Machine-learning estimates, not calculations

ML-r2SCAN+rVV10 predicts that I4/mmm NbPd3(112) on Im-3m V(111) has a W_sep of 4.1 J/m².
ML-r2SCAN+rVV10 gives cubic TiCoSb(110) with a L12 ThRh3(100) overlayer (remark: this method failed a lab check: work of separation) a W_sep of 4.1 J/m².
ML-r2SCAN+rVV10 gives trigonal Se(10-10) with a tetragonal AgAlS2(101) overlayer a W_sep of 0.42 J/m².
ML-r2SCAN+rVV10 predicts that trigonal Sc2C(0001) with a hexagonal WC(11-20) overlayer has a W_sep of 3.66 J/m².